A fitted model's guesses (not simulated directly):

Calculations on the In0.5625Al0.4375P/In0.125Ga0.875P interface, strained to In0.4375Ga0.5625As (110) with ML-HSE06 + SOC (remark: this method failed a lab check) yield a CBO (In0.125Ga0.875P relative to In0.5625Al0.4375P) of -0.36 eV.
With ML-DD-r²SCANH with spin-orbit coupling, we obtain for Al2GeSb2 (P2_1, No. 4) an estimated band gap of 1.13 eV.
With ML-r²SCAN, we obtain for NaP2S6Tb (P-1, No. 2) (at 300 K) a lattice thermal conductivity without isotope scattering of 0.82 W/mK.
With ML-r²SCAN, we obtain for AgCu5Si (P4/mmm, No. 123) a bulk modulus B of 139 GPa.